Estimated by a model fitted to DFT

With ML-r²SCAN+rVV10, we obtain for Ti2AlC(0001) on an AlP(110) substrate (remark: this method failed a lab check: work of separation) a work of separation of 3.1 J m-2. With ML-r²SCAN+rVV10, we obtain for Fm-3m InTe(111) on Fm-3m ScB12(111) a work of separation of 1.74 J m-2. With ML-r²SCAN+rVV10, we obtain for ScSb(100) on a Ti5Se4(110) substrate a work of separation of 0.74 J m-2. With ML-r²SCAN+rVV10, we obtain for CrB(010) on a CoSi(110) substrate a work of separation of 3.9 J m-2. Calculations on R-3m KLuS2(10-11) on R-3m NaInS2(10-14) with ML-r²SCAN+rVV10 yield a work of separation of 0.43 J m-2. Calculations on Fm-3m NbN(100) on Pnma GdScO3(100) with ML-r²SCAN+rVV10 (remark: this method failed a lab check: work of separation) yield a work of separation of 2.2 J m-2. With ML-r²SCAN+rVV10, we obtain for MnIr(110) on a CdCN2(01-12) substrate (remark: this method failed a lab check: work of separation) a work of separation of 1.51 J m-2. Calculations on Hf3Al3C5(0001) on a SrHg(100) substrate with ML-r²SCAN+rVV10 yield a work of separation of 2.1 J m-2. Calculations on Ti(0001) on a TiO(001) substrate with ML-r²SCAN+rVV10 yield a work of separation of 3.58 J m-2. With ML-r²SCAN+rVV10, we obtain for LuS(100) on a LaPt2(100) substrate a work of separation of 2.29 J m-2. Calculations on PtS(001) on a SrO2(001) substrate with ML-r²SCAN+rVV10 yield a work of separation of 0.36 J m-2. Calculations on ZnTe(100) on an IrAs3(100) substrate with ML-r²SCAN+rVV10 yield a work of separation of 0.77 J m-2. With ML-r²SCAN+rVV10, we obtain for Nb(110) on WC-ended W2C(110) (ζ-Fe2N structure) (remark: this method has passed no lab check, and failed one on pairs that react) a work of separation of 4.92 J m-2. With ML-r²SCAN+rVV10, we obtain for Cu3Au(100) on a MgS(100) substrate (remark: this method failed a lab check: work of separation) a work of separation of 1.09 J m-2. With ML-r²SCAN+rVV10, we obtain for SiC2N4(100) on an AgCd2GaS4(100) substrate a work of separation of 1.34 J m-2. Calculations on PtSn(10-10) on a Sr2Sn(100) substrate with ML-r²SCAN+rVV10 (remark: this method failed a lab check: work of separation) yield a work of separation of 1.65 J m-2.